# Approximate values from a learned model for materials that may not exist

ML-r²SCAN and r²SCAN+rVV10 gives PtGeOS2 (C2/m) a maximum polar-mode LO frequency ω_LO of 711 1/cm.
ML-r2SCAN gives the Ca3MoO6 (2 0 -1) surface (C2/c) an energy of filled surface states above the top of the valence band of 0.8 eV.
ML-r2SCAN predicts that LaCa4Bi5 (P4/mmm) has an absorption cross section per unit volume of a small sphere in water from 400 to 700 nm of 23 μm²/μm³.
ML-r²SCAN+rVV10 gives Cs3KNa2Mg4Cd2P6 (P-3m1) (calculated at 300 K) a frequency at which the normalised accumulated lattice thermal conductivity reaches 90% of 171 1/cm.